Estimates for ideal, clean interfaces

Formula  Theory  Remark  Work of separation [J/m²]
film of orthorhombic RuB$_{2}$ (001) on hexagonal PdTe (10-10)  ML-estimated r²SCAN+rVV10  -  2.44
film of cubic VN (100) on cubic KHgF$_{3}$ (110)  ML-estimated r²SCAN+rVV10  this method failed a lab check: work of separation  1.99
film of cubic ScAs (100) on hexagonal ScTe (10-11)  ML-estimated r²SCAN+rVV10  -  0.98
interface between Be (0001) and Ca-ended CaSnO$_{3}$ (010)  ML-estimated r²SCAN+rVV10  this method failed a lab check: a work of adhesion's change between two substrates  1.48
film of tetragonal MnIr (110) on B2 ErMg (111)  ML-estimated r²SCAN+rVV10  -  3.35
film of rock-salt TbAs (100) on PbFCl-type LaSF (001)  ML-estimated r²SCAN+rVV10  this method failed a lab check: work of separation  1.19
film of bcc Mo (110) on cubic AcH$_{2}$ (110)  ML-estimated r²SCAN+rVV10  -  1.67
film of orthorhombic TiGe$_{2}$ (010) on orthorhombic Si$_{2}$N$_{2}$O (010)  ML-estimated r²SCAN+rVV10  this method failed a lab check: work of separation  1.93
film of tetragonal Zr$_{2}$Si (001) on tetragonal K$_{2}$MgH$_{4}$ (001)  ML-estimated r²SCAN+rVV10  this method failed a lab check: work of separation  0.61
film of cuprite Cu$_{2}$O (111) on rhombohedral CaSnF$_{6}$ (11-20)  ML-estimated r²SCAN+rVV10  -  0.89
film of cubic FeNi$_{3}$ (110) on pyroxene-type BiGaO$_{3}$ (100)  ML-estimated r²SCAN+rVV10  this method failed a lab check: work of separation  1.7
film of cubic CoSi (110) on NaCl-type ThGe (100)  ML-estimated r²SCAN+rVV10  -  2.29
P63/mmc CuS(0001) on Pm-3m ScPt(110)  ML-estimated r²SCAN+rVV10  -  2.29
film of monoclinic Lu$_{2}$WO$_{6}$ (100) on cubic LaN (100)  ML-estimated r²SCAN+rVV10  -  1.47
film of monoclinic SrGa$_{4}$O$_{7}$ (001) on rhombohedral Ba$_{2}$PCl (10-14)  ML-estimated r²SCAN+rVV10  -  0.98
Fm-3m Ca(111) on P42/mnm SnO2(110)  ML-estimated r²SCAN+rVV10  this method failed a lab check: work of separation  3.06
film of cubic Ir (110) on cubic CoSi$_{2}$ (111)  ML-estimated r²SCAN+rVV10  -  4.75
P41212 TeO2(101) on F-43m GaN(110)  ML-estimated r²SCAN+rVV10  -  1.17
film of rhombohedral MgTiO$_{3}$ (0001) on monoclinic CaGa$_{4}$O$_{7}$ (20-1)  ML-estimated r²SCAN+rVV10  -  2.26
film of hcp Os (10-10) on tetragonal Ta$_{2}$B (211)  ML-estimated r²SCAN+rVV10  -  6.19
R-3m PtCoO2(11-20) on I-42d CuBS2(103)  ML-estimated r²SCAN+rVV10  this method failed a lab check: work of separation  1.35
film of monoclinic Cu$_{2}$GeS$_{3}$ (010) on trigonal MgCl$_{2}$ (0001)  ML-estimated r²SCAN+rVV10  -  0.17
film of bcc W (111) on trigonal CaZn$_{2}$As$_{2}$ (10-11)  ML-estimated r²SCAN+rVV10  this method failed a lab check: work of separation  2.19
Pt3Sn(111) on Mg-ended KMgF3(001) (cubic perovskite structure)  ML-estimated r²SCAN+rVV10  this method failed a lab check: a work of adhesion's change between two substrates  0.5